Surrogate-model predictions

* tetragonal SrTiO3 in I4/mcm, 1NN complex of Ta at a site normally held by Sr with As occupying one Sr site: surrogate HSE06 (remark: shallow levels aren't counted) ε(+4/+2) − E_V 2.66 eV
* 3C-SiC, Sn substituting C and migrating via a C vacancy with charge -2: ML-predicted r2SCAN long-range migration barrier 5.25 eV